Estimates for ideal, clean interfaces

Formula & Theory & Remark & Result \\
\hline
Pnma Ca2SiO4(010) on R-3m RbHoS2(10-14) & ML-predicted r2SCAN+rVV10 & - & work of separation (WoS) 0.86 J/m^2 \\
cubic CoSi$_2$ (110) on antifluorite K$_2$S (111) & ML-predicted r2SCAN+rVV10 & this method failed a lab check: work of separation & work of separation (WoS) 0.44 J/m^2 \\
β′-TaRu (101) on orthorhombic GeS (100) & ML-predicted r2SCAN+rVV10 & this method failed a lab check: work of separation & work of separation (WoS) 2.17 J/m^2 \\
AlB2-type YSi$_2$ (11$\bar{2}$0) on hexagonal Ta$_4$AlC$_3$ (0001) & ML-predicted r2SCAN+rVV10 & - & work of separation (WoS) 3.24 J/m^2 \\
hexagonal Zr$_5$Ge$_3$ (10$\bar{1}$0) on hexagonal La (0001) & ML-predicted r2SCAN+rVV10 & - & work of separation (WoS) 2.53 J/m^2 \\
Al(111) on Pb-ended PbTiO3(100) (tetragonal perovskite structure) & ML-predicted r2SCAN+rVV10 & this method failed a lab check: a work of adhesion's change between two substrates & interfacial cleavage energy 0.72 J/m^2 \\
Pm-3n Nb3Au(111) on P-3m1 Sb2Te(0001) & ML-predicted r2SCAN+rVV10 & - & work of separation (WoS) 2.36 J/m^2 \\
I4/mmm Pt2Si(112) on P4/mmm SrNb4O6(001) & ML-predicted r2SCAN+rVV10 & - & work of separation (WoS) 1.88 J/m^2 \\
WC-type MoP (10$\bar{1}$0) on trirutile MgTa$_2$O$_6$ (100) & ML-predicted r2SCAN+rVV10 & this method failed a lab check: work of separation & work of separation (WoS) 0.58 J/m^2 \\
tetragonal Hf$_3$Te$_2$ (001) on orthorhombic Ir$_3$Si$_4$ (100) & ML-predicted r2SCAN+rVV10 & - & work of separation (WoS) 0.88 J/m^2 \\
hexagonal Ru$_2$B$_3$ (10$\bar{1}$0) on tetragonal Sn (100) & ML-predicted r2SCAN+rVV10 & - & work of separation (WoS) 2.16 J/m^2 \\
cubic SrHg (110) on rhombohedral NaInSe$_2$ (01$\bar{1}$2) & ML-predicted r2SCAN+rVV10 & this method failed a lab check: work of separation & work of separation (WoS) 1.14 J/m^2 \\